Formula, Theory, Remark, Static relative permittivity εr
a-Hf0.84Al0.16O1.92, ML-r2SCAN, a learned potential made the glass, 17.7
amorphous In62Si28W10 oxide, ML-r2SCAN, a learned potential made the glass, 12.1
"amorphous TeO2/In2O3/WO3-doped SnO2 (9.7 mol% TeO2, 8.1 mol% In2O3 and 4.3 mol% WO3)", ML-r2SCAN, a learned potential made the glass, 15.2
amorphous Hf41Ge36Co23 oxynitride with 6% N, ML-r2SCAN, a learned potential made the glass, 13.6
a-W0.55Sr0.26Si0.19OxNy (N/(N+O) = 0.29), ML-r2SCAN, a learned potential made the glass, 11.8
a-B58C7N35 (1.925 g/cm3), ML-r2SCAN, a learned potential made the glass, 7.06
a-Si0.64Ca0.28Ti0.08OxNy (N/(N+O) = 0.59), ML-r2SCAN, a learned potential made the glass, 10.9
"a-Y2O3-Ta2O5-Al2O3 (19 mol% Ta2O5 and 17 mol% Al2O3, balance Y2O3)", ML-r2SCAN, a learned potential made the glass, 17.9
amorphous Al30La29Hf26Si15 oxide, ML-r2SCAN, a learned potential made the glass, 15.0
a-Zr0.41Hf0.27Ti0.23Te0.09O2, ML-r2SCAN, a learned potential made the glass, 22.1
"a-Ga2O3-In2O3-GeO2 (30.5 mol% GeO2 and 26.3 mol% In2O3, balance Ga2O3)", ML-r2SCAN, a learned potential made the glass, 12.3
amorphous Sb40Se43Si17, ML-r2SCAN, a learned potential made the glass, 18.0
a-N7Nb11Sn82 (2.227 g/cm3), ML-r2SCAN, a learned potential made the glass, 23.5
amorphous Sn57In24Zr19 oxide, ML-r2SCAN, a learned potential made the glass, 16.2
"a-SiO2-B2O3-CaO (17 mol% B2O3 and 12.9 mol% CaO, balance SiO2)", ML-r2SCAN, a learned potential made the glass, 4.71
"a-MgO-Al2O3-Ta2O5 (18.1 mol% Al2O3 and 11 mol% Ta2O5, balance MgO)", ML-r2SCAN, a learned potential made the glass, 11.8
amorphous Zn57Si7Se36, ML-r2SCAN, a learned potential made the glass, 13.9
"a-In2O3-P2O5 (45 mol% P2O5, balance In2O3)", ML-r2SCAN, a learned potential made the glass, 9.9
a-Ge45In9Se33Te13, ML-r2SCAN, a learned potential made the glass, 26.4
amorphous As64Ni36 oxynitride with 25% N, ML-r2SCAN, a learned potential made the glass, 11.6
95.3SiO2·4.7Ta2O5 glass, ML-r2SCAN, a learned potential made the glass, 4.37
a-P0.88La0.12O2.38, ML-r2SCAN, a learned potential made the glass, 6.26
a-Si0.58B0.21Ca0.21OxNy (N/(N+O) = 0.18), ML-r2SCAN, a learned potential made the glass, 6.56
amorphous Ta57Hf29La14 oxide, ML-r2SCAN, a learned potential made the glass, 19.3
"a-HfO2-SiO2-ZrO2-La2O3 (35.5 mol% SiO2, 14.2 mol% ZrO2 and 1.5 mol% La2O3, balance HfO2)", ML-r2SCAN, a learned potential made the glass, 12.8
a-Ge6Sb4Si9Te81, ML-r2SCAN, a learned potential made the glass, 27.1
a-Ga0.95Zr0.05O1.525, ML-r2SCAN, a learned potential made the glass, 11.7
a-Ba12Ge65S23, ML-r2SCAN, a learned potential made the glass, 22.0
amorphous Ge52Li35Al13 oxide, ML-r2SCAN, a learned potential made the glass, 8.3
a-Ga5Te77Zn18, ML-r2SCAN, a learned potential made the glass, 26.9
a-B0.53N0.24Si0.12H0.11 (2.615 g/cm3), ML-r2SCAN, a learned potential made the glass, 12.7
amorphous Hf60Mg32Al8 oxide, ML-r2SCAN, a learned potential made the glass, 16.2